Learned estimates of DFT results (not first-principles results):

With ML-r²SCAN+rVV10, we obtain for ML Sb2Te3 supported on WSi2(110) a work of adhesion W_adh for rigid separation of 1.38 J m-2. With ML-r²SCAN+rVV10, we obtain for monolayer α-In2Se3 (tetrahedral In down) on NbN(100) a work of adhesion W_adh for rigid separation of 1.47 J m-2. Calculations on ML BiOBr supported on Ti2CCl2 with ML-r²SCAN+rVV10 yield a work of adhesion W_adh for rigid separation of 0.23 J m-2. Calculations on ML SnS supported on Ti(10-11) with ML-r²SCAN+rVV10 yield a work of adhesion W_adh for rigid separation of 4.85 J m-2.